Estimates from a network trained on simulations for possibly hypothetical materials (not first-principles results).

ML-r2SCAN+rVV10 run on MoSSe monolayer (S side down) on a VN(100) electrode finished: unrelaxed work of adhesion = 0.72 J/m2
ML-r²SCAN run on monoclinic GaScCa2Se5 (C2, #5), V(Se)^× center, Se-rich conditions finished: ΔEf = 2.61 eV
ML-r²SCAN run on tetragonal AlPt5Si (P4/mmm, #123) finished: electron-phonon resistivity at 300 K = 17.4 μΩ-cm
ML-HSE run on triclinic HfAu2O5 (P-1, #2) finished: ε(0) = 10.5
ML-r2SCAN+rVV10 run on hexagonal Al3InS4 (P63/mmc, #194) finished: incompressibility = 32.1 GPa
ML-r2SCAN+rVV10 with HSE06 band edges run on WSi2N4 monolayer on a Hf(10-10) electrode (remark: this method failed a lab check) finished: Schottky barrier height for electrons = 0.28 eV
ML-r2SCAN with HSE06 band edges run on monoclinic SrBa5O6 (C2/m, #12), Cl(O) center (remark: further charges may be stable) finished: charge-state transition level (+/0) referenced to the VBM = 3.47 eV
ML-r2SCAN with HSE06's shift run on glassy Ga0.18As0.26Se0.56 (remark: a learned potential made the glass; this method failed a lab check) finished: predicted band gap energy by the Tauc method = 1.50 eV